Estimated by a model fitted to DFT

Formula	Space group	System	Method	Result
C	Fd-3m	Si on C's site next to interstitial K	surrogate HSE06	binding energy (positive if they attract) (between neutral defects) -0.19 eV
zircon-type ZrSiO4	I41/amd	Ba_i diffusion, doubly positive	ML-r2SCAN	migration barrier 0.52 eV